At the ML-r2SCAN+rVV10 level, In<sub>2</sub>SiPb<sub>3</sub> [P-4m2] shows a bulk modulus of 42.5 GPa.
According to ML-DD-r2SCANH with spin-orbit coupling, Ba<sub>2</sub>CdUO<sub>6</sub> [P2<sub>1</sub>/c] has an estimated band gap of 4.51 eV.
At the ML-HSE level, a fluorine substitutional on oxygen (F<sub>O</sub>) in LaCaO<sub>4</sub> [P2/c] (remark: further charges may be stable) shows a transition level above valence band (+1/0) of 1.01 eV.
According to ML-r2SCAN+U, Tl3Pd2F7 [C2] (at 300 K) has an isotopically pure lattice thermal conductivity of 0.50 W/(m K).
According to ML-r²SCAN, K<sub>6</sub>GaNb<sub>3</sub>Ge<sub>6</sub>O<sub>24</sub> (1-20) [P1] has a surface energy of 0.87 J/m².
According to ML-r²SCAN, Hf2ZrC2N [P4/nmm] has a phonon-limited resistivity at 300 K of 13.3 μΩ cm.
At the ML-r2SCAN+rVV10 level, the AuAl<sub>2</sub>(111)/single-layer SnS contact shows a unrelaxed work of separation of 1.16 J/m².
At the ML-r2SCAN with HSE06 band edges level, a native oxygen interstitial (O<sub>i</sub>) in SrCa<sub>5</sub>O<sub>6</sub> [C2/m] (in the growth limit that most favours this defect) (remark: further charges may be stable) shows a formation energy with Fermi level in mid gap of 2.04 eV.
At the ML-r²SCAN level, ScV<sub>4</sub>Ru<sub>5</sub> [P4/mmm] shows a bulk modulus of 224 GPa.
At the ML-r2SCAN+rVV10 level, FrSbS<sub>3</sub> [P2<sub>1</sub>] shows a formation energy of -0.69 eV per atom.
At the ML-HSE06+SOC level, the interface of InP with Al<sub>0.5625</sub>Ga<sub>0.4375</sub>P<sub>0.375</sub>Sb<sub>0.625</sub> on In<sub>0.375</sub>Ga<sub>0.625</sub>As(110) (remark: this method failed a lab check) shows a hole barrier from the first layer into the second of -0.62 eV.
According to ML-r²SCAN, a neutral oxygen vacancy (V<sub>O</sub>) in double perovskite Sm<sub>2</sub>NiMnO<sub>6</sub> (O-rich chemical potentials) has a formation energy of 4.19 eV.